Approximate values: calculated results with some random noise added.

This section concerns an interfacial Bi_Ge or Bi_Si defect in the Si0.75Ge0.25/Si(001) heterostructure (1.69×10¹⁴ per cm²) (remark: the alloy is an ordered stand-in), whose E_rel (substitutional, Si atomic layer 3, main interface site = 0) in approximate DFT-r2SCAN is about 0.05 eV.
With exchange and correlation described by approximate DFT-HSE06, the dopant energy on the As sublattice deep inside AlAs, relative to the primary interface site for Bi substituting for As at the AlAs/GaAs(001) heterointerface (1.56×10¹⁴ per cm²) is about 0.28 eV.
Result for In incorporated on Al or Ga sites at the Al0.25Ga0.75As/GaAs(001) heterojunction interface (1.56×10¹⁴ per cm²), approximate DFT-r2SCAN level, dopant energy on the Ga sublattice deep inside Al0.25Ga0.75As, relative to the primary interface site: about -0.1 eV.
The energy change on moving the impurity from the main interface site to a substitutional site in the silicon interior that approximate DFT-HSE06 assigns to Tl in place of Ge or Si at the interface of Si0.5Ge0.5 on Si(110) (1.19×10¹⁴ per cm²) (remark: the alloy is an ordered stand-in) is about 0.3 eV.
Going by approximate DFT-r2SCAN, the impurity energy on the As sublattice in the fourth atomic plane of GaAs, referenced to the principal interfacial site for O in place of As at the interface of In0.25Ga0.75As on GaAs(001) (1.56×10¹⁴ per cm²) should be about 0.3 eV.
Approximate DFT-HSE06 energy of an interstitial in bulk GaP relative to the main interface site for interstitial hydrogen at the interface of GaP grown on (001)-oriented silicon (1.69×10¹⁴ per cm²): about 0.33 eV.
